Surrogate-model predictions for possibly hypothetical materials (not simulated directly):

When Sn7HgSe14 in P-31m is calculated with ML-HSE06, the estimated bandgap is 0.07 eV.

We ran ML-r2SCAN on Al4BaSe7 in Pmn2_1 (calculated at 300 K) and found that its lattice thermal conductivity without isotope scattering is 0.67 W/m·K.

We ran ML-r2SCAN0 on LaHfSbO6 in P-31c and found that its total (electronic + ionic) dielectric constant is 15.2.

When a single gallium impurity atom in Ir in Fm-3m is calculated with ML-r2SCAN, the solution energy E_sol (elemental solute reference) is -0.46 eV.

When Ni4RaO9 in P42_12 is calculated with ML-r2SCAN (remark: without LO-TO splitting), the highest Γ-point phonon frequency is 766 cm-1.

When 3C-SiC(100) covered by Sc5Si3 is calculated with ML-r2SCAN, the interface energy is 1.85 J m-2.

We ran ML-r2SCAN on the (201) surface of Cu5MoO4 in P4/mmm and found that its γ_surf is 0.73 J m-2.

We ran ML-r2SCAN+U and PBEsol+U on FeBe3O4 in C2 and found that its total (electronic + ionic) dielectric constant is 9.9.

When PbNa2GeCl3Br3 (010) in P2_1/m is calculated with ML-r2SCAN+rVV10, the γ_surf is 0.24 J m-2.

When glassy As24Se64S12 (at.%) is calculated with an ML model of a learned potential, the specific mass is 3.95 g/cc.

When CsRbTe in Pnma is calculated with ML-r2SCAN+U, the G is 5.7 GPa.

When α-Ga2O3(0001) covered by Hf5Ge3 is calculated with ML-r2SCAN with HSE06 band edges (remark: this method failed a lab check), the n-type Schottky barrier is 0.05 eV.

When a neutral Nd monovacancy (V_Nd) in RuNdSi3 in I4mm (Nd-rich regime) is calculated with ML-r2SCAN, the defect formation enthalpy ΔHf is 4.90 eV.

We ran ML-r2SCAN with HSE06's shift on glassy In12Se88 (at.%) (remark: a learned potential made the glass; this method failed a lab check) and found that its estimated Tauc bandgap Eg is 1.29 eV.

We ran ML-HSE06 with spin–orbit coupling on a Hg0.25Cd0.75Se0.0625Te0.9375/InxAl1−xSb (x = 0.9375) heterostructure grown on InSb(110) (remark: this method failed a lab check) and found that its Ec(In0.9375Al0.0625Sb) - Ec(Hg0.25Cd0.75Se0.0625Te0.9375) is -0.08 eV.

We ran ML-r2SCAN on the Pd_Au–Au_Pd double antisite in Au3PdCa3 in C2/m (charge: 0) and found that its ΔE for site exchange of a nearby atom pair is 0.18 eV.

We ran ML-r2SCAN on Pd2NbB in P63/mmc and found that its bulk elastic modulus is 216 GPa.

When ScAgTe2 in P6_3mc is calculated with ML-HSE06, the estimated bandgap is 1.12 eV.

When the In_Sc–Sc_In double antisite in InCdScS4 in Imma (charge: 0) is calculated with ML-r2SCAN, the ΔE for site exchange of a nearby atom pair is -0.11 eV.

When the Pt(111)/OsB2(110) interface is calculated with ML-r2SCAN+rVV10 (remark: this method failed a lab check), the interface separation energy is 4.14 J m-2.

When glassy Si35C40O18H7 (at.%, 2.458 g/cm3) is calculated with ML-r2SCAN+rVV10 (remark: a learned potential made the glass), the energy of formation is -0.45 eV/atom.

When the (211) surface of AlSi6 in Imma is calculated with ML-r2SCAN, the work function is 4.70 eV.

We ran ML-r2SCAN on ScPtSb in F-43m and found that its CBM effective mass is 0.93 m_0.

We ran ML-HSE06 on interstitial H in Ag2CdSnSeS3 in Cm (remark: further charges may be stable) and found that its (1+/0) defect level above the top of the valence band is 1.11 eV.

When an InAs1−xPx (x = 0.875)/AlAs1−xSbx (x = 0.75) heterostructure grown on Ge(110) is calculated with ML-HSE06 with spin–orbit coupling (remark: this method failed a lab check), the Ev(InAs0.125P0.875) - Ev(AlAs0.25Sb0.75) is -0.68 eV.

When a KNbO3/AgTaxNb1−xO3 (x = 0.5) heterostructure grown on NdGaO3(001) is calculated with an ML model of a dielectric-dependent hybrid with spin–orbit coupling (remark: this method failed a lab check), the Ec(AgTa0.5Nb0.5O3) - Ec(KNbO3) is 0.42 eV.

We ran ML-r2SCAN on Ge(100) covered by VP and found that its interface energy is 1.60 J m-2.

We ran ML-r2SCAN with HSE06's shift on glassy (ZrO2)0.579(TiO2)0.328(Nb2O5)0.093 (remark: a learned potential made the glass; this method failed a lab check) and found that its estimated Tauc bandgap Eg is 4.26 eV.

We ran ML-rev-vdW-DF2 on the (0001) surface of Y2Fe17C3 in R-3m and found that its work function is 4.02 eV.

We ran ML-HSE06 with spin–orbit coupling on In0.5Ga0.5As/Cd0.0625Mg0.9375Se on InP(001) (remark: this method failed a lab check) and found that its Ec(Cd0.0625Mg0.9375Se) - Ec(In0.5Ga0.5As) is 0.94 eV.

When In3Cd2Sr2Si2AsSe11 in Ama2 is calculated with ML-HSE06, the estimated bandgap is 2.24 eV.

When a S monovacancy (V_S) in Sr3SeS2 in P-3m1 is calculated with ML-r2SCAN with HSE06 band edges (remark: further charges may be stable), the (1+/0) defect level above the top of the valence band is 2.67 eV.